Surrogate-model predictions

compound  space group  system  theory  result
sapphire (Al2O3)  -  Sn at the Al position neighboring an interstitial Mn atom  estimated hybrid DFT (HSE06)  binding energy (positive if they attract) (Fermi level at the valence band's top) -1.86 eV
Y3Al5O12  Ia-3d  S migration by the interstitial mechanism, garnet, charge -2  ML-predicted DFT (r2SCAN)  migration barrier 1.15 eV